Surrogate-model predictions

{"formula": "polar orthorhombic HfO2", "case": "Ca_Hf-Ta_Hf pair", "xc": "ML-estimated HSE06", "remark": "shallow levels aren't counted", "energy of the -5/-6 transition above the valence band top [eV]": 5.87}